Machine-learning estimates.

Calculations on U2Co2In [P4/mbm] with ML-DFT (r2SCAN) yield a modulus of elasticity in shear of 39 GPa.
With ML-DFT (r2SCAN), we obtain for Ca2LaTlGe2O9 [C2/c] a modulus of elasticity in shear of 40 GPa.
Calculations on KRb2BAs2 [Cmc21] with ML-DFT (r2SCAN) yield a modulus of elasticity in shear of 7 GPa.
With ML-DFT (r2SCAN), we obtain for La3PN5 [I4/mcm] a modulus of elasticity in shear of 59 GPa.
With ML-DFT (r2SCAN), we obtain for Mg3SnPtRh2 [P4/mmm] a modulus of elasticity in shear of 58 GPa.
With ML-DFT (r2SCAN), we obtain for Mg2Sn3Zn3 [Pmmm] a modulus of elasticity in shear of 11 GPa.
Calculations on Cs2AgVS4 [Fddd] with ML-r²SCAN+rVV10 yield a modulus of elasticity in shear of 8 GPa.
Calculations on NiSe [R-3m] with ML-r²SCAN+rVV10 yield a modulus of elasticity in shear of 28 GPa.
With ML-DFT (r2SCAN), we obtain for NaLiSc2Hf4S12 [C2/m] a modulus of elasticity in shear of 20 GPa.
With ML-DFT (r2SCAN), we obtain for La4ZnZr3O12 [P-1] a modulus of elasticity in shear of 62 GPa.
With ML-DFT (r2SCAN), we obtain for TbCoGeH2 [P-1] a modulus of elasticity in shear of 56 GPa.
Calculations on Mg2In5 [P4/mbm] with ML-DFT (r2SCAN) yield a modulus of elasticity in shear of 11 GPa.